# Values estimated by a neural network for materials that may not exist

With ML-r2SCAN+rVV10, we obtain for As22Ge8Se52Te18 glass (remark: a learned potential made the glass) a ρ of 4.62 g/cc.

With ML-r2SCAN+rVV10, we obtain for Ge24Sb13Se63 glass (remark: a learned potential made the glass) a ρ of 4.51 g/cc.

Calculations on Hf0.81Nb0.19O2.095 glass with ML-r2SCAN+rVV10 (remark: a learned potential made the glass) yield a ρ of 8.49 g/cc.

Calculations on Bi31S57Sb12 glass with ML-r2SCAN+rVV10 (remark: a learned potential made the glass) yield a ρ of 5.24 g/cc.

Calculations on Ge53S18Se29 glass with ML-r2SCAN+rVV10 (remark: a learned potential made the glass) yield a ρ of 4.43 g/cc.

With ML-r2SCAN+rVV10, we obtain for Hf0.53Y0.41W0.06OxNy glass (N/(N+O) = 0.5) (remark: a learned potential made the glass) a ρ of 7.82 g/cc.

Calculations on amorphous Fe80Co7Hf13 with ML-DFT-r2SCAN (remark: a learned potential made the glass) yield a ρ of 9.15 g/cc.

Calculations on CaO-Al2O3-GeO2 glass (30.3 mol% GeO2 and 21.2 mol% Al2O3, balance CaO) with ML-r2SCAN+rVV10 (remark: a learned potential made the glass) yield a ρ of 3.42 g/cc.